compound  symmetry  system  theory  me* [mₑ]
ThZnSbN  R-3m  -  ML-HSE06 with spin-orbit coupling where it matters, over all directions  0.40
VZrSbO6  P4_2nm, No. 102  -  ML-r²SCAN+U  7.1
Cs2LiMnF6  C2/m, No. 12  -  ML-r²SCAN+U  20.6
Ba2SrAs2  P-3m1, No. 164  -  ML-r²SCAN+rVV10  0.43
Hg(PF6)Br  C2  -  ML-r²SCAN+rVV10  0.65
Na2LiH24N9  C222_1, No. 20  -  ML-r²SCAN+rVV10  0.56
SrCaAsF  P2_1, No. 4  -  ML-r²SCAN  0.45
RbBi3Cd(CN)6  P312, No. 149  -  ML-r²SCAN  0.50
KSnCl2F  P2_1/m, No. 11  -  ML-r²SCAN+rVV10  0.79
Be9BO9N  Cm, No. 8  -  ML-HSE06 with spin-orbit coupling where it matters, over all directions  0.57
C7H17Br2MnNO4  P2_1, No. 4  carriers: electrons  ML-HSE06 with spin-orbit coupling where it matters, over all directions  12.2
Ra2LuBiO6  R-3, No. 148  -  ML-r²SCAN  0.40